Task: estimate the ML-r2SCAN shifted to the HSE06 gap result for Cs8KLi3Y4F24 (Fm-3m).
Answer: absorption coefficient at 589 nm from direct transitions 0.0 per μm

Task: estimate the ML-r2SCAN+rVV10 result for amorphous 71HfO2-18BaO-11GeO2 (mol%) (remark: a learned potential made the glass).
Answer: bond length averaged over all bonds 2.242 Å

Task: estimate the ML-DFT (r2SCAN) result for BaCo4Sb12 (P4/mmm).
Answer: speed of longitudinal sound waves 4.41 km s⁻¹

Task: estimate the ML-r2SCAN+U result for Sr2In3O8 (P63) (temperature: 300 K).
Answer: lattice thermal conductivity along [001] 2.46 W/(m·K)

Q: What does ML-DFT (r2SCAN) give for Sb2PtSe (Cmcm)?
A: The average imaginary part of the interband relative permittivity (800–2500 nm) is 32.7.

Q: What does ML-r2SCAN shifted to the HSE06 gap+SOC give for Ho4Ti3O12 (Pc)?
A: The Abbe number (νd) is 30.0.

Q: What does ML-DFT (r2SCAN) give for Sr2MnPdZn4 (Amm2)?
A: The lowest volume plasmon energy Ep is 10.8 eV.

Task: estimate the ML-r2SCAN+rVV10 result for BaAsBi (P4/nmm).
Answer: heat of formation with spin-orbit effects included -0.84 eV/atom

Task: estimate the ML-r2SCAN+rVV10 result for NaPaS3 (C2/m).
Answer: predicted Eg (direct) 1.93 eV

Q: What does ML-r2SCAN+rVV10 give for Ti2AlC(0001) with an AuSn(10-10) overlayer?
A: The contact potential difference (CPD) is -0.46 eV.

Task: estimate the ML-DFT (r2SCAN) result for PtF4 (Fdd2).
Answer: largest longitudinal open-circuit electric field per unit uniaxial stress 188 mV m/N

Task: estimate the ML-r2SCAN+rVV10 with HSE06 band edges result for the Y5Ge3(0001)/CaNb2O4(011) contact (remark: this method failed a lab check).
Answer: Schottky barrier to the valence band 0.60 eV

Task: estimate the ML-DFT (r2SCAN) result for Sr12Zn3Ag6Ge8 (Imma).
Answer: density of states at the Fermi level 0.337 per eV per atom

Task: estimate the ML-DFT (r2SCAN) result for Sc6C3TeS2 (C2/m).
Answer: CIELAB lightness L* 67.5

Task: estimate the ML-r2SCAN shifted to the HSE06 gap result for Na2HfSe3 (C2/m).
Answer: direct optical absorption onset E_onset at 1 μm⁻¹ 2.84 eV

Task: estimate the ML-r2SCAN+rVV10 result for SnFeSe4 (C2/m).
Answer: saturation magnetization 0.007 T

Q: What does ML-DFT (r2SCAN) give for Y3In2CoNi8 (P-3)?
A: The crystallographic density Dx is 7.80 g/cm3.

Task: estimate the ML-DFT (r2SCAN) result for Sr7YCu2Pd10Pt2 (P-6m2).
Answer: density of states at the Fermi level 0.310 per eV per atom

Task: estimate the ML-r2SCAN+SOC result for Sr2Ni(BO3)2 (C2/m).
Answer: SOC-corrected r2SCAN band gap 3.36 eV

Q: What does ML-DFT (r2SCAN) give for Ir2Pb3 (R-3c)?
A: The ε1 at 633 nm is 1.6.

Q: What does ML-r2SCAN with HSE06 band edges give for O-site F in monoclinic Ba2BiSbO6 (at the allowed chemical potentials that minimize its formation energy) (remark: further charges may be stable)?
A: The formation energy at the VBM for charge state +1 is -0.74 eV.

Q: What does ML-DFT (r2SCAN) give for Y3Pd3Cu (Imm2)?
A: The ε2^inter(3 eV) is 10.5.

Q: What does ML-DFT (r2SCAN) give for K2SiO3 (P21/m)?
A: The frequency of the highest polar LO mode is 1090 cm-1.

Task: estimate the ML-DFT (r2SCAN) result for Ag3In2(AsO4)3 (P-3).
Answer: binding energy per atom relative to free atoms (SOC included) 4.04 eV/atom